Estimated by a model fitted to DFT

Within ML-predicted HSE06, a nearest-neighbor pair of substitutional Cu on the Zr sublattice and B replacing a Zr atom in baddeleyite (ZrO2) is found to have a binding energy with pair and constituents neutral of 1.37 eV.
Within surrogate HSE06, I on the O sublattice next to interstitial Mn in HfZrO4 (Pc) (an ordered alloy) is found to have a defect-pair binding energy for I_O(+3) + Mn_i(+5) → I_O–Mn_i(+8) of -1.9 eV.
A complex of a B atom occupying a Si site and Zr substituting for Si in β-Si3N4 was studied in ML-HSE06, where its binding energy in the neutral charge state equals 0.45 eV.
A nearest-neighbor pair of a Li interstitial and a Na_Ga substitution in zinc-blende GaAs was studied in surrogate HSE06, where its complex binding energy with E_F at mid-gap equals 0.83 eV.
Within ML-estimated HSE06, the N_i defect and an extra Li atom between lattice sites on neighbouring sites in wurtzite GaN (P63mc) is found to have a binding energy (positive if they attract) (Fermi level at mid-gap) of 0.13 eV.
Within ML-estimated HSE06, substitutional S on the Si site with the Nb-on-Si substitution as its nearest neighbour in 3C-SiC is found to have a Fermi-level-dependent binding energy at the conduction band's bottom of 0.76 eV.
Within ML-HSE06, an extra, interstitial Fe atom beside In on the Ga site in monoclinic Ga2O3 is found to have a binding energy of the 0 complex of 0.07 eV.
A Ba_Hf substitution paired with interstitial carbon in baddeleyite-type HfO2 was studied in ML-predicted HSE06, where its binding energy (positive if they attract) (Ba_Hf(0) + C_i(+4) → Ba_Hf–C_i(+4)) equals 0.68 eV.